| crystal | space group | method | ideal PCE at 0.5 μm absorber thickness (direct transitions only) [%] |
|---|---|---|---|
| Cs5Na3Be2H12 | #69 | ML-r2SCAN shifted to the HSE06 gap | 0 |
| CsC4O3N2H4Br | #2 | ML-r2SCAN shifted to the HSE06 gap | 0 |
| Ag2YCrF8 | #65 | ML-r2SCAN+U shifted to the HSE06 gap | 0 |
| CdIn6Cl8 | #148 | ML-r2SCAN+rVV10 shifted to the HSE06 gap | 3 |